CoSrSbAs in P$\bar{3}$m1
functional: ML-r2SCAN
plasma energy: 2.9 eV

Al$_5$Co$_2$Ti in P4/mmm
functional: ML-r2SCAN
plasma energy: 3.4 eV

AuMg$_3$Sr$_3$ in C2/m
functional: ML-r2SCAN
plasma energy: 3.0 eV

Ir$_3$FeGa$_2$V$_3$O$_{18}$ in P$\bar{3}$1c
functional: ML-r²SCAN+U
plasma energy: 0.7 eV

N2NiIr3Si4 in P-4m2
functional: ML-r2SCAN
plasma energy: 4.2 eV

HoCo4Sn6Ru2Au3 in Pmm2
functional: ML-r2SCAN
plasma energy: 2.5 eV

Co$_7$Mn$_2$Sc$_3$ in R$\bar{3}$m
functional: ML-r2SCAN
plasma energy: 3.1 eV

GaPt in Pm-3m
functional: ML-r2SCAN
plasma energy: 8.2 eV

AlPdSi in F$\bar{4}$3m
functional: ML-r2SCAN
plasma energy: 7.5 eV

Ba$_3$NiTi$_2$ZrAs$_4$ in Pm
functional: ML-r2SCAN
plasma energy: 1.1 eV

MgPtIn5 in P4/mmm
functional: ML-r2SCAN
plasma energy: 6.6 eV

Fe$_3$V$_9$Al$_4$Zr$_8$ in P$\bar{6}$m2
functional: ML-r2SCAN
plasma energy: 1.6 eV

Pd$_4$Rh$_5$ in I4/mmm
functional: ML-r2SCAN
plasma energy: 6.1 eV

Ga$_2$PdY in R$\bar{3}$m
functional: ML-r2SCAN
plasma energy: 4.5 eV

PrCe$_3$ in Pm$\bar{3}$m
functional: ML-r2SCAN
plasma energy: 3.3 eV

La2Pt4AuGe3 in P-4m2
functional: ML-r2SCAN
plasma energy: 4.2 eV

Cd$_2$SrCa in Cmcm
functional: ML-r2SCAN
unscreened plasma frequency ω$_p$ from the r²SCAN functional: 4.1 eV

Bi$_2$AuSb in R$\bar{3}$m
functional: ML-r²SCAN+rVV10
plasma energy: 9.0 eV

Ni$_6$Mn$_2$ScY$_3$As$_6$P$_2$ in C2/m
functional: ML-r2SCAN
plasma energy: 2.0 eV

Pt$_5$BiCu in C2/c
functional: ML-r2SCAN
plasma energy: 3.5 eV

Ni$_3$LaC in Pm$\bar{3}$m
functional: ML-r2SCAN
plasma energy: 3.8 eV

SnZn$_2$Na$_4$Si in I$\bar{4}$m2
functional: ML-r2SCAN
plasma energy: 1.4 eV

MgAg5Al2 in Immm
functional: ML-r2SCAN
plasma energy: 6.8 eV

Sn$_2$IrMg$_2$ in C2/m
functional: ML-r2SCAN
plasma energy: 4.4 eV

Y6Ag2C in P21/c
functional: ML-r2SCAN
plasma energy: 1.4 eV

Sn$_6$Ag$_6$ZrCa$_9$ in P4/mmm
functional: ML-r2SCAN
plasma energy: 2.7 eV

Hf$_5$Sc$_2$CsN$_8$ in R$\bar{3}$m
functional: ML-r2SCAN
plasma energy: 3.9 eV

hexagonal DyIr₃B₂ in P6/mmm
functional: ML-r2SCAN
plasma energy: 4.4 eV

GaPt$_2$Sr in R$\bar{3}$m
functional: ML-r2SCAN
plasma energy: 5.0 eV

Ga$_6$In$_{12}$Ge in R$\bar{3}$
functional: ML-r2SCAN
plasma energy: 5.2 eV

NbNiZn2 in F-43m
functional: ML-r2SCAN
plasma energy: 4.3 eV

Ta3TiGa6Mo4N2 in P42mc
functional: ML-r2SCAN
plasma energy: 3.0 eV